Compound & Symmetry & Case & Method & Average hole effective mass (HSE06) [m0] \\
\hline
orthorhombic Mg₄TlPTe₄ & Imm2 & carriers: holes & ML-HSE06 with spin-orbit coupling where it matters, averaged at 300 K, over all directions & 0.64 \\